Estimated by a model fitted to DFT

| Compound | Symmetry | System | Method | Remark | Result |
|---|---|---|---|---|---|
| α-Al2O3 | - | nearest-neighbor pair of a vacancy on the O site and Ni replacing an Al atom | ML-HSE06 | shallow levels aren't counted | transition level above valence band (-1/-2) 6.49 eV |
| zinc-blende GaAs | - | vacancy left by a missing As atom and one Mn atom in an interstitial position on neighbouring sites | ML-HSE06 | shallow levels aren't counted | position of the 0/-1 level above the VBM 1.16 eV |
| zinc-blende CdTe | - | Mg_Cd-H_i pair | estimated HSE06 | shallow levels aren't counted | ε(+1/-1) above the valence band maximum 1.36 eV |
| 3C-SiC | - | Ga_Si substitution beside substitutional Bi on the C sublattice | estimated HSE06 | shallow levels aren't counted | position of the +1/0 level above the VBM 0.85 eV |
| beta-Si3N4 | P63/m | Lu_Si-O_i pair | surrogate HSE06 | shallow levels aren't counted | transition level above valence band (0/-1) 1.02 eV |
| C | Fd-3m | Be_C-Ni_i complex | ML-predicted HSE06 | shallow levels aren't counted | location of ε(0/-1) above the valence band edge 2.24 eV |
| bixbyite In2O3 | - | Mn at an In site next to substitutional N on the O sublattice | ML-estimated HSE06 | shallow levels aren't counted | energy of the +5/+4 transition above the valence band top 0.54 eV |
| anatase TiO2 | - | Li on Ti's site next to interstitial H | estimated HSE06 | shallow levels aren't counted | 0/-2 charge-state transition energy above the VBM 1.44 eV |
| α-quartz SiO2 | P3221 | nearest-neighbor pair of gallium substituting for silicon and copper in place of one silicon atom | ML-predicted HSE06 | shallow levels aren't counted | transition level above valence band (-2/-3) 4.53 eV |
| monoclinic HfO2 | P21/c | Nb on Hf's site next to interstitial Co | ML-predicted HSE06 | shallow levels aren't counted | +2/+1 charge-state transition energy above the VBM 3.39 eV |
| β-Ga2O3 | - | single Al atom replacing Ga as a nearest neighbour of the Be interstitial | surrogate HSE06 | shallow levels aren't counted | +2/0 level relative to the VBM 4.08 eV |
| tetragonal rutile SnO2 | - | As on O's site next to F on O's site | surrogate HSE06 | shallow levels aren't counted | +2/+1 charge-state transition energy above the VBM 1.42 eV |
| germanium | - | nearest-neighbour configuration of the Br-on-Ge substitution and a single O interstitial | estimated HSE06 | shallow levels aren't counted | thermodynamic +1/0 level above the valence band 0.67 eV |
| tetragonal SrTiO3 | - | C_Sr-Ta_Ti complex | surrogate HSE06 | shallow levels aren't counted | +3/+1 level, VBM-referenced 2.28 eV |
| alpha-SnO | - | K_Sn substitution paired with P at an O site | ML-estimated HSE06 | shallow levels aren't counted | -1/-2 charge-state transition energy above the VBM 0.58 eV |
| cubic BN | - | Be atom occupying a B site next to Na replacing a B atom | estimated HSE06 | shallow levels aren't counted | -2/-3 thermodynamic level (from VBM) 3.25 eV |
| silicon | - | extra Mn atom between lattice sites adjacent to substitutional As on the Si site | ML-predicted HSE06 | shallow levels aren't counted | +1/0 thermodynamic level (from VBM) 0.86 eV |
| hexagonal La2O3 | P-3m1 | C occupying one La site and substitutional N on the O site side by side | estimated HSE06 | shallow levels aren't counted | thermodynamic +4/+3 level above the valence band 2.07 eV |
| monoclinic ZrO2 | P21/c | Sc on Zr's site next to interstitial O | surrogate HSE06 | shallow levels aren't counted | ε(+1/0) above the valence band maximum 1.28 eV |
| wurtzite AlN | P63mc | complex of an Al_N substitution and magnesium at an aluminum site | ML-HSE06 | shallow levels aren't counted | (0/-1) level measured from the valence band maximum 3.93 eV |
| 2H-WSe2 | - | interstitial Co atom immediately neighbouring Ti at a site normally held by W | ML-predicted HSE06 | shallow levels aren't counted | (0/-1) level measured from the valence band maximum 0.28 eV |
| Hf0.5Zr0.5O2 in hafnia's polar orthorhombic form, with Hf and Zr in alternate (001) planes | - | Be atom occupying a Hf site paired with substitutional P on the Zr sublattice | estimated HSE06 | shallow levels aren't counted | ε(+1/-1) above the valence band maximum 1.32 eV |
| Si2N2O | Cmc21 | La_Si-Cu_i pair | estimated HSE06 | shallow levels aren't counted | transition level above valence band (+1/0) 1.59 eV |
| zinc-blende InP | - | Ga_P-Sc_In complex | ML-predicted HSE06 | shallow levels aren't counted | transition level above valence band (-1/-2) 1.26 eV |
| cubic GaSb | - | Li substituting for Ga next to a V_Ga vacancy | estimated HSE06 | shallow levels aren't counted | ε(-3/-4) − E_V 0.75 eV |
| ZnTe | F-43m | Zn_Te-Zr_Zn complex | surrogate HSE06 | shallow levels aren't counted | ε(+1/0) referenced to the valence band edge 2.18 eV |
| HfSiO4 | I41/amd | beryllium replacing a hafnium atom paired with substitutional niobium on the silicon sublattice | ML-HSE06 | shallow levels aren't counted | transition level above valence band (+2/+1) 0.19 eV |
| zircon, ZrSiO4 | - | Mo_Si-Mo_Zr pair | surrogate HSE06 | shallow levels aren't counted | thermodynamic charge transition level (-2/-3) from the valence band 6.32 eV |
| wurtzite gallium(III) nitride | - | interstitial vanadium paired with a fluorine substitutional on nitrogen | surrogate HSE06 | shallow levels aren't counted | donor level (0/+1) above Ev 2.9 eV |
| InGaZnO4 | P2/m | Al substituting for Ga next to a Fe interstitial, an ordered alloy | surrogate HSE06 | shallow levels aren't counted | ε(+3/+2) referenced to the valence band edge 0.77 eV |
| wurtzite ZnO | - | interstitial H immediately neighbouring a single C atom replacing Zn | estimated HSE06 | shallow levels aren't counted | transition level for +3/+1 relative to the VBM 1.49 eV |
| CaF2 | Fm-3m | Ti-on-Ca substitution immediately neighbouring Zn at a site normally held by Ca | ML-predicted HSE06 | shallow levels aren't counted | energy of the +1/0 transition above the valence band top 6.28 eV |